Estimates, from a fitted model

Columns: ML-estimated band gap energy [eV]; ML-estimated bulk modulus B [GPa]; ML-estimated Debye temperature [K]; ML-estimated atomic volume [Å³]; ML-estimated thermal conductivity [W/mK]
O10 Se3 Zn3 4.75 73 364 12.70 1.72
Ir₀.₉₄Pt₀.₀₆S₂ 0.89 127 302 16.82 16.6
Cl3 O9 Tm1 6.95 28.2 261 14.59 1.73
SrY0.2Cu1.8O3 0.85 102 379 13.10 3.76
NaC0.02B2.98P2S10 3.38 18.4 260 21.6 2.13
Ba1 Ge1 K2 S4 3.79 26.5 225 27.4 1.24
Bi4 S18 Sr3 Tb6 1.33 63 256 23.6 0.72
Cu2 Mn1 Na2 S4 1.06 45.1 264 18.68 1.33
Al1 S2 Tl1 2.74 33.2 200 24.1 1.05
BaTl4I6 2.79 16.3 104 39.4 0.271
Mo₀.₀₆W₀.₉₄S₂ 2.08 57 259 17.74 96
As1 Ga1 Se4 Tl2 1.58 23.1 142 27.8 0.373
O4 Pd4 Se3 0.94 64 232 15.94 8.9
H6 Mn1 O6 Te4 2.39 24.2 214 14.46 1.51
cubic Pb₀.₁Mg₀.₉S [Fm3̄m] 3.69 71 434 18.66 2.11
Si₃As₂.₅₅P₀.₄₅Ir 1.29 126 411 17.80 8.0
Si0.1515Ge0.8585In0.01Ga0.01Te 0.72 34.4 205 27.8 1.21
Cs2Cu2Bi0.1Sb1.9Se5 1.24 21.0 157 30.0 0.436
Br1 Fe1 Mg1 O2 2.25 54 315 15.98 4.97
Cd1 Ga2 Na2 S8 Zn3 3.24 53 290 21.8 2.15
Al2 Co1 S4 1.95 67 391 18.24 3.04
Fe2 Ir1 O6 0.72 215 515 10.43 14.4
CuP₀.₉As₀.₁N₂ 3.43 201 623 10.08 5.9
I3 Sn1 Tl1 1.93 16.8 110 40.0 0.300